Estimates, from a fitted model

For each compound: ML-estimated linear expansion coefficient [10⁻⁶/K]; ML-estimated Debye temperature θ_D [K]
AsO (arsenic monoxide): 33.7, 219
Na0.75Sr0.25: 48.3, 151
Ge3H9N: 25.7, 233
KY(MoO4)2: 14.3, 321
Na0.98Co0.3Fe0.7O2: 10.5, 507
Sn3Al4O12: 5.9, 607
SrGe0.95Si0.05O3: 10.4, 560
CdCeSc: 12.4, 192